Surrogate-model predictions

- ScB₂ (112̄0) [P6/mmm]/ThN (110) [Fm3̄m]: ML-r2SCAN+rVV10 work of separation 2.28 J/m²
- Fm-3m LaH2(111) on Pm-3n V3Sn(100): ML-r2SCAN+rVV10 work of separation 2.15 J/m²
- TiTe₂ (0001) [P3̄m1]/HoS (100) [Fm3̄m]: ML-r2SCAN+rVV10 work of separation 0.84 J/m²
- Sb₂Te₂Se (0001) [R3̄m]/MgPdF₆ (0001) [R3̄]: ML-r2SCAN+rVV10 work of separation 0.64 J/m²